cubic KCl(110)/rhombohedral Sr₂NI(101̄4), coincidence cell 2 / ML-r2SCAN+rVV10 with HSE06 band edges / valence offset (film less substrate): -3.87 eV
Pnma Sb2S3(100) on Amm2 BaTiO3(100), fit 2 / ML-r2SCAN+rVV10 with HSE06 band edges / valence offset (film less substrate): 1.91 eV